{"formula": "(0001) NbNiS surface", "sg": "P-3m1", "xc": "ML-r²SCAN+rVV10", "work function [eV]": 5.8}
{"formula": "(11-21) KBaLaF6 surface", "sg": "P-6", "case": "from the bulk band edges", "xc": "ML-HSE06", "valence band maximum below the vacuum level [eV]": 9.5}
{"formula": "Sn", "sg": "R-3m", "case": "dilute Nb solute", "xc": "ML-r²SCAN+rVV10", "solution enthalpy referenced to the pure solute element [eV]": 2.3}
{"formula": "GeSe2", "sg": "Ibam", "case": "Cl on Se's site", "xc": "ML-HSE06", "remark": "further charges may be stable", "(+/0) thermodynamic transition level above the valence band edge [eV]": 1.2}
{"formula": "ZrOS (110) on top of PtCoO2 (01-12)", "xc": "ML-r²SCAN+rVV10", "remark": "this method failed a lab check", "work of separation W_sep [J m⁻²]": 1.4}
{"formula": "junction between K0.5Ag0.5TaO3 and Ba0.5Pb0.5TiO3, coherently strained to (001)-oriented SrZrO3", "xc": "an ML model of a dielectric-dependent hybrid + spin-orbit coupling", "remark": "this method failed a lab check", "CBO (Ba0.5Pb0.5TiO3 relative to K0.5Ag0.5TaO3) [eV]": -0.4}
{"formula": "amorphous Ti-Se-Ga (30 at.% Se and 26 at.% Ga, balance Ti)", "xc": "ML-r²SCAN+rVV10", "remark": "a learned potential made the glass", "density [g/cm^3]": 5.2}
{"formula": "(10-17) Cu3Pd3S8 surface", "sg": "R-3m", "xc": "ML-r²SCAN+D4", "work function [eV]": 5.5}
{"formula": "Co2N", "sg": "P-1", "xc": "ML-r2SCAN", "estimated band-gap energy [eV]": 0.0}
{"formula": "YRuSi", "sg": "P63/mmc", "xc": "ML-PBEsol", "bulk resistivity at room temperature [uOhm cm]": 40}
{"formula": "(20-21) Hf2Ni3Al surface", "sg": "P63/mmc", "xc": "ML-r2SCAN", "work function [eV]": 4.0}
{"formula": "ScCo2C", "sg": "P6222", "xc": "ML-r2SCAN", "formation enthalpy [eV per atom]": -0.2}
{"formula": "Ba2Hf7Te16", "sg": "R-3", "xc": "ML-r2SCAN", "ε_∞": 11}
{"formula": "Gd2Rh2Pb", "sg": "Cmmm", "xc": "ML-r²SCAN+rVV10", "bulk modulus B_0 [GPa]": 95}
{"formula": "AgZn2GaO4", "sg": "I-42m", "case": "Zr atom occupying an Ag lattice site", "xc": "ML-r²SCAN with HSE06 band edges", "remark": "further charges may be stable", "(+/0) thermodynamic transition level above the valence band edge [eV]": 1.6}
{"formula": "Zr-doped Al at 850 K", "xc": "ML-r2SCAN", "free energy of grain boundary segregation [eV]": -0.4}